Estimated by a model fitted to DFT

Crystal	Functional	Remark	Work of separation (WoS) [J m-2]
ZnTe(110)/RbSmO2(10-14)	surrogate r2SCAN+rVV10	-	0.5
I4/mmm TiH2(101) on Fm-3m TiN(100)	surrogate r2SCAN+rVV10	-	1.5
cubic HfO2(111)/CuSbS2(001)	surrogate r2SCAN+rVV10	-	0.5
LiF(100)/Ba2CaWO6(001)	surrogate r2SCAN+rVV10	-	0.6
Ge(110)/GdScO3(001)	surrogate r2SCAN+rVV10	-	1.5
R-3m RbLuO2(10-14) on Fm-3m CeO2(111)	surrogate r2SCAN+rVV10	-	1
R-3c Ti2O3(0001) on P42/mnm CoGa3(111)	surrogate r2SCAN+rVV10	-	2.2
Au(100)/CuInTe2(103)	surrogate r2SCAN+rVV10	this method failed a lab check: work of separation	1.3